Estimates from a network trained on simulations for materials that may not exist (not simulated directly):

Pd(111)/single-layer PtTe2 junction; ML-r2SCAN+rVV10; unrelaxed work of separation W_sep: 1.93 J m-2
WSi2(110)/single-layer MoS2 junction; ML-r2SCAN+rVV10; unrelaxed work of separation W_sep: 0.95 J m-2
Tl(10-10)/single-layer MoSSe (S side down) junction; ML-r2SCAN+rVV10; unrelaxed work of separation W_sep: 0.47 J m-2
HfSiS/single-layer Bi2Se3 junction; ML-r2SCAN+rVV10; unrelaxed work of separation W_sep: 0.30 J m-2
NiAl(110)/single-layer SnO junction; ML-r2SCAN+rVV10; unrelaxed work of separation W_sep: 1.15 J m-2
Pd(110)/single-layer PdSe2 junction; ML-r2SCAN+rVV10; unrelaxed work of separation W_sep: 1.90 J m-2
monolayer Sb2Te3 on HfN(100); ML-r2SCAN+rVV10; unrelaxed work of separation W_sep: 1.57 J m-2
graphite/single-layer WSi2N4 junction; ML-r2SCAN+rVV10; unrelaxed work of separation W_sep: 0.35 J m-2
monolayer InSe on Mo(110); ML-r2SCAN+rVV10; unrelaxed work of separation W_sep: 4.13 J m-2
TiSe2/single-layer GaTe junction; ML-r2SCAN+rVV10; unrelaxed work of separation W_sep: 0.25 J m-2
monolayer GeS on 1T-TaSe2; ML-r2SCAN+rVV10; unrelaxed work of separation W_sep: 0.32 J m-2
monolayer phosphorene on IrO2(110); ML-r2SCAN+rVV10; unrelaxed work of separation W_sep: 2.65 J m-2
monolayer BiOI on RuAl(110); ML-r2SCAN+rVV10; unrelaxed work of separation W_sep: 0.70 J m-2
Bi(01-12)/single-layer GaTe junction; ML-r2SCAN+rVV10; unrelaxed work of separation W_sep: 0.28 J m-2
monolayer SnS2 on Pt(111); ML-r2SCAN+rVV10; unrelaxed work of separation W_sep: 1.68 J m-2
Mo(100)/single-layer antimonene junction; ML-r2SCAN+rVV10; unrelaxed work of separation W_sep: 4.33 J m-2
IrTe2/single-layer ZrS2 junction; ML-r2SCAN+rVV10; unrelaxed work of separation W_sep: 0.28 J m-2
Pd(100)/single-layer ZrS3 junction; ML-r2SCAN+rVV10; unrelaxed work of separation W_sep: 2.33 J m-2
Zn(10-10)/single-layer MoS2 junction; ML-r2SCAN+rVV10; unrelaxed work of separation W_sep: 0.43 J m-2
monolayer α-In2Se3 (tetrahedral In down) on NbSe2; ML-r2SCAN+rVV10; unrelaxed work of separation W_sep: 0.24 J m-2
Os(0001)/single-layer SnS2 junction; ML-r2SCAN+rVV10; unrelaxed work of separation W_sep: 5.95 J m-2
IrO2(110)/single-layer WSi2N4 junction; ML-r2SCAN+rVV10; unrelaxed work of separation W_sep: 0.55 J m-2
monolayer TiS3 on Bi(0001); ML-r2SCAN+rVV10; unrelaxed work of separation W_sep: 0.35 J m-2
TiS2/single-layer MoSSe (Se side down) junction; ML-r2SCAN+rVV10; unrelaxed work of separation W_sep: 0.30 J m-2
Au(111)/single-layer antimonene junction; ML-r2SCAN+rVV10; unrelaxed work of separation W_sep: 0.95 J m-2
AuIn2(111)/single-layer PtS2 junction; ML-r2SCAN+rVV10; unrelaxed work of separation W_sep: 0.61 J m-2
Sb(0001)/single-layer SnO junction; ML-r2SCAN+rVV10; unrelaxed work of separation W_sep: 0.24 J m-2
NbN(100)/single-layer MoSe2 junction; ML-r2SCAN+rVV10; unrelaxed work of separation W_sep: 1.05 J m-2
monolayer BiOI on NiSi2(110); ML-r2SCAN+rVV10; unrelaxed work of separation W_sep: 0.29 J m-2
Ca2N/single-layer PdSe2 junction; ML-r2SCAN+rVV10; unrelaxed work of separation W_sep: 2.68 J m-2
HfTe2/single-layer SnSe junction; ML-r2SCAN+rVV10; unrelaxed work of separation W_sep: 0.33 J m-2
NbSe2/single-layer SnS2 junction; ML-r2SCAN+rVV10; unrelaxed work of separation W_sep: 0.24 J m-2